Formula, Symmetry, Functional, Resistivity scaling figure of merit ρλ for the best axis [×10⁻¹⁶ Ω m²]
ZrFeAs, Pnma, ML-DFT (r2SCAN), 28.8
CaMn3Fe2AgPt, I4mm, ML-DFT (r2SCAN), 18.0